{"compound": "tellurium(II) oxide", "space_group": "P4/mmm, no. 123", "method": "ML-r²SCAN", "cohesive energy per atom [eV atom⁻¹]": 2.9}
{"compound": "rhodium niobium sulfide (Rh2Nb4S13)", "space_group": "C2/m, no. 12", "method": "ML-r²SCAN+rVV10", "cohesive energy per atom [eV atom⁻¹]": 5.1}
{"compound": "intermetallic PdIrZnSr", "space_group": "F-43m, no. 216", "method": "ML-r²SCAN", "cohesive energy per atom [eV atom⁻¹]": 3.9}
{"compound": "Mg3In2Ge3TeS8", "space_group": "R3", "method": "ML-r²SCAN+rVV10", "cohesive energy per atom [eV atom⁻¹]": 3.8}